monolayer h-BN on TiS2 | ML-r2SCAN+rVV10 with HSE06 band edges (remark: this method failed a lab check) | Schottky barrier to the conduction band: 3.99 eV
Bi3SbTe6 [R-3m], Bi vacancy, in the growth that favours it most | ML-r2SCAN+rVV10 with HSE06 band edges (remark: further charges may be stable) | formation energy (E_F = E_g/2): 0.66 eV
amorphous Al52Hf35Nb13 oxide | ML-r2SCAN with HSE06's shift (remark: a learned potential made the glass; this method failed a lab check) | predicted Tauc optical gap: 4.45 eV
Np1 O4 P1 [P21/c] | ML-r2SCAN and HSE06 | ε_s: 12.7
barium gallium nitride (Ba3GaN3) [Pnma], (011) surface plane | ML-DFT-r2SCAN | ionization potential (IP): 1.83 eV
titanium tungsten oxide (TiW2O4) [Fd-3m], neutral W vacancy (V_W), W-rich | ML-r2SCAN+U | formation enthalpy: 0.19 eV
scandium zinc germanide (Sc4ZnGe7) [I-4m2] | ML-DFT-r2SCAN | shear modulus of elasticity: 51 GPa
C15H16N2O [Im-3m] | ML-r2SCAN+rVV10 | effective mass of electrons: 4.5 m0
CaGe2O5(10-1)/Al(100) | ML-r2SCAN+rVV10 (remark: this method failed a lab check) | interface separation energy: 1.90 J m-2
ZrO2–BaO–La2O3–SiO2 glass (50.3 mol% ZrO2, 23 mol% BaO, 9.3 mol% La2O3, 17.5 mol% SiO2) | ML-r2SCAN+rVV10 (remark: a learned potential made the glass) | dens.: 5.11 g/cm3
Sr4Co2Se7 [Cmce], (001) surface | ML-r2SCAN+U | E_surf: 0.43 J m-2
Ge35Se32S33 glass (at.%) | ML-r2SCAN with HSE06's shift (remark: a learned potential made the glass; this method failed a lab check) | predicted Tauc optical gap: 1.70 eV
Cs2 Cu2 Se1 Te7 [P21] | ML-r2SCAN+rVV10 | shear modulus of elasticity: 10.6 GPa
yttrium sodium tin sulfide (Y3NaSnS7) [C2/m] | ML-r2SCAN+rVV10 | mean κ_lat at room temperature with no phonon–isotope scattering (r2SCAN phonon BTE): 2.46 W/m-K
Na2AuSb [Cmcm], C on Sb's site, in the growth that favours it most | ML-r2SCAN+rVV10 with HSE06 band edges (remark: further charges may be stable) | formation energy (E_F = E_g/2): 3.70 eV
nickel terbium phosphide (NiTb5P3) [I4/mmm] | ML-r2SCAN+rVV10 | bulk modulus B: 86 GPa
At1 Li6 P1 S5 [Cc] | ML-evGW0 | predicted E_gap: 4.42 eV
K2ZrCl3F3 [P-3] | ML-DFT-r2SCAN | bulk modulus B: 16.2 GPa
BaF2(110) grown on GaAs(110) | ML-r2SCAN+rVV10 with HSE06 band edges | valence-band offset (BaF2 minus GaAs): -5.44 eV
YCuAs2 [P4/nmm], (001) surface | ML-DFT-PBEsol | E_surf: 1.13 J m-2
AlGaN2(000-1) covered by Ti3Pd5 | ML-DFT-r2SCAN | areal energy density of the interface: 0.74 J m-2
NaMnTe2 [R-3m], neutral Te vacancy, Te-rich | ML-DFT-r2SCAN | formation enthalpy: 1.19 eV
Ga1 O8 Sb1 Ti2 [Immm] | ML-DFT-r2SCAN | ε_s: 55.0
V(110) on MgSiN2(100) (β-NaFeO2 structure) | ML-r2SCAN+rVV10 with HSE06 band edges | Schottky barrier to the conduction band: 2.52 eV